Estimated by a model fitted to DFT

When orthorhombic Pb3O4(110)/cubic SrF2(111) is calculated with estimated r2SCAN+rVV10, the work of separation W_sep is 0.32 J/m2. We ran estimated r2SCAN+rVV10 on P6/mmm MgB2(10-11) on Cmcm Pd3S(001) and found that its work of separation W_sep is 2.68 J/m2. When cubic NiO(100)/hexagonal SrCuAs(10-10) is calculated with estimated r2SCAN+rVV10, the work of separation W_sep is 1.05 J/m2. We ran estimated r2SCAN+rVV10 on orthorhombic GeS(100)/rhombohedral ZrCl2(0001) and found that its work of separation W_sep is 0.24 J/m2. When tetragonal Fe2B(101)/hexagonal CuS(0001) is calculated with estimated r2SCAN+rVV10, the work of separation W_sep is 2.33 J/m2. We ran estimated r2SCAN+rVV10 on Fm-3m PbTe(111) on Fddd RuAl2(001) and found that its work of separation W_sep is 1.01 J/m2. When hexagonal Tc(10-10)/rhombohedral KLaO2(10-14) is calculated with estimated r2SCAN+rVV10 (remark: this method failed a lab check: work of separation), the work of separation W_sep is 1.13 J/m2. We ran estimated r2SCAN+rVV10 on hexagonal Zn(0001)/monoclinic HfO2(10-1) (remark: this method failed a lab check: work of separation) and found that its work of separation W_sep is 0.79 J/m2.